| compound | theory | remark | contact angle θ [deg] |
|---|---|---|---|
| Mo(110) on TiC(110) (rock salt structure) | ML-r²SCAN+rVV10 | this method failed a lab check | 52 |
| La(111) on MgTiO3(10−14) (ilmenite structure) | ML-r²SCAN+rVV10 | this method failed a lab check | 26 |
| interface between Sb(0001) and Sr-ended SrHfO3(010) (orthorhombic perovskite type) | ML-r²SCAN+rVV10 | this method failed a lab check | 75 |
| interface between Rh(001) and W2C(111) (ζ-Fe2N type) | ML-r²SCAN+rVV10 | this method failed a lab check | 56 |